Surrogate-model predictions

Within ML-HSE06, the -2 state of Sn_C + V_C complex in SiC (space group F-43m) (3C) is found to have a long-range migration barrier of 5.68 eV.
N migration by the interstitial mechanism in SnO2 (space group P42/mnm) (rutile, charge -1) was studied in ML-predicted HSE06, where its diffusion barrier equals 1.73 eV.
Within ML-r2SCAN, vacancy-mediated sulfur diffusion in SnO (space group P4/nmm) (tetragonal, on O's site, paired with a vacancy of O, charge +2) is found to have a migration enthalpy of 1.38 eV.
The S_O–V_O complex, q = -2 in SiO2 (space group P3221) (α-quartz) was studied in estimated r2SCAN, where its rate-limiting migration barrier equals 4.97 eV.
Interstitial Al carrying total charge 0 in GaAs (space group F-43m) (zinc-blende) was studied in ML-r2SCAN, where its kinetic barrier to long-range diffusion equals 1.26 eV.
Migration of interstitial He in MgO (space group Fm-3m) (rock-salt, charge +2) was studied in surrogate r2SCAN, where its migration barrier equals 1.17 eV.
Within surrogate r2SCAN, arsenic migration by the interstitial mechanism in AlN (space group P63mc) (wurtzite, charge +1) is found to have a migration barrier of 1.13 eV.
The Nb_Zn-V_Zn pair [+1] in wurtzite ZnO was studied in ML-estimated HSE06, where its long-range migration barrier equals 1.84 eV.
Within surrogate r2SCAN, the Al interstitial carrying total charge +3 in Cu2O (cuprite) is found to have a long-range migration barrier of 0.76 eV.
Within surrogate r2SCAN, vacancy-assisted Pd on Si sites (with V_Si) in C54 TiSi2 is found to have a rate-limiting migration barrier of 1.29 eV.
Nb(i) carrying total charge 0 in Si (diamond-cubic) was studied in ML-r2SCAN, where its long-range migration barrier equals 2.26 eV.
Within estimated r2SCAN, vacancy-mediated tin diffusion in NiSi2 (space group Fm-3m) (fluorite-type, on Ni's site, paired with a vacancy of Ni) is found to have a rate-limiting migration barrier of 3.6 eV.
Na(Be) diffusing via V(Be) carrying total charge -3 in wurtzite BeO was studied in surrogate r2SCAN, where its rate-limiting migration barrier equals 2.26 eV.
Within ML-estimated r2SCAN, interstitial H atoms with charge -1 in BAs (zinc-blende) is found to have a rate-limiting migration barrier of 1.1 eV.
Within ML-HSE06, the interstitial Fe atom carrying total charge +3 in ZnTe (zinc-blende) is found to have a migration barrier of 0.78 eV.
Within surrogate r2SCAN, Br_W + V_W complex in W (space group Im-3m) (bcc) is found to have a rate-limiting migration barrier of 1.95 eV.